# Predictions of a model fitted to DFT for materials that may not exist (not simulated directly)

Calculations on CsAgNpBr6 (space group P-31c) with ML-r2SCAN+rVV10 yield a m$_{e}$*[001] of 40 m_e. Calculations on Re$_{2}$TeSe$_{2}$S (space group No. 2) with ML-r2SCAN+rVV10 yield a m$_{e}$*[001] of 0.95 m_e. With ML-r2SCAN+rVV10, we obtain for BeGeAs2 (space group P-31c) a m$_{e}$*[001] of 0.43 m_e. Calculations on Ba$_{4}$GeSiAs$_{8}$ (space group No. 82) with ML-r2SCAN+rVV10 yield a m$_{e}$*[001] of 0.97 m_e. With ML-r2SCAN, we obtain for Ba$_{2}$LuNbO$_{6}$ (space group No. 148) a m$_{e}$*[001] of 0.76 m_e. Calculations on Ge$_{2}$P$_{2}$Se$_{6}$ (space group No. 148) with ML-r2SCAN+rVV10 yield a m$_{e}$*[001] of 0.77 m_e. Calculations on LaRh(AlO3)2 (space group R-3) with ML-r2SCAN yield a m$_{e}$*[001] of 2.71 m_e. With ML-r2SCAN, we obtain for Hg$_{2}$PH$_{2}$O$_{5}$ (space group No. 111) a m$_{e}$*[001] of 0.67 m_e.